None of the values below was calculated or measured; each is a machine-learned estimate of what the named method would yield. Some random noise has been added.

For As at a site normally held by Zn paired with a single Ta interstitial at nearest-neighbour distance in wurtzite ZnO, the neutral-state binding energy at the ML-predicted HSE06 level of theory is 2.82 eV.
For reference, the ML-predicted HSE06 interstitial-to-cluster binding energy for the O interstitial bound to the BV complex in germanium (remark: all defects neutral) is about 2.8 eV.
With exchange and correlation described by ML-predicted HSE06, the binding energy (separated minus paired, all defects neutral) for Nb on a host lattice site with one Re atom in place of a host Si atom as its nearest neighbour in silicon is 2.5 eV.
Within ML-predicted HSE06, the binding energy (cost of moving the two defects far apart, all species neutral) for the Mn_Ti substitutional defect as a nearest neighbour of the O vacancy in rutile TiO2 comes to 2.2 eV.
For a single Si atom replacing Ge at the boundary between Ge(001) and a film of Ag3Sn (remark: an idealized interface), we find the ML-predicted r2SCAN interfacial dopant segregation energy to be 0.2 eV.
For wurtzite ZnO in which an empty O lattice site has captured an interstitial Mo atom, the pairing energy (isolated neutral defects minus neutral pair, positive if bound) at the ML-predicted HSE06 level of theory is about 1.9 eV.
The pairwise binding energy for Hf at an interstitial site immediately neighbouring Sr on the Si sublattice in SiGe, ordered as zinc blende (the real alloy is random) (remark: all defects neutral), according to ML-predicted HSE06, is 2.7 eV.
Question: For a monovacancy with one Si and three N substituted in its first shell in Ge, what is the full dissociation energy (cost of separating the cluster into a vacancy and individual dopants, all neutral) in ML-predicted HSE06? Answer: about 4.96 eV.
With exchange and correlation described by ML-predicted r2SCAN, the energy of segregation (dopant at the optimal interface site minus dopant in the semiconductor) for C on the Si sublattice where WSi2 meets SiGe(110) (remark: an idealized interface) is about -1.4 eV.
